At the ML-r2SCAN meta-GGA level, H1 La1 S2 (C2, #5) shows a predicted band gap of 2.71 eV.

At the ML-r2SCAN+rVV10 level, GaGe2As (Pca21) shows a predicted band gap of 0.57 eV.

At the ML-r2SCAN meta-GGA level, Ag2 Hg3 K6 Na4 P6 (R3̄m, #166) shows a predicted band gap of 1.16 eV.

According to ML-r2SCAN meta-GGA, Ag1 Al5 S6 Te2 (P4̄2m, #111) has an electronic permittivity by r2SCAN of 5.30.

At the ML-r2SCAN+rVV10 level, Ta(110) bonded to Sn-terminated orthorhombic perovskite-structured SrSnO₃(010) (remark: this method failed a lab check) shows a work of separation of 3.85 J/m².

According to ML-r2SCAN meta-GGA, germanium disulfide (GeS₂) (P3₂21, #154) has an energy of formation of -0.37 eV/atom.

At the ML-r2SCAN+rVV10 level, BiAuTe (P3m1) shows a bulk modulus of 60 GPa.

According to ML-r2SCAN meta-GGA, a Ga3 Pt1 Y2(001) slab (Cm, #8) has a work function of 3.51 eV.

At the ML-r2SCAN meta-GGA level, Co5 Ni4 Pd1 (P1, #1) shows a predicted band gap of 0.00 eV.

According to ML-r2SCAN meta-GGA, an As1 Co1 O2(100) slab (P4₂/mcm, #132) has a work function of 4.79 eV.

According to ML-r2SCAN+rVV10, a-Ge–As–S (34 at.% Ge, 38 at.% As and 28 at.% S) (remark: a learned potential made the glass) has a density of 4.21 g/cm³.

At the ML-DD-RSH-CAM level, Al2 O13 Re3 Si2 (P31m, #157) shows a predicted band gap of 3.34 eV.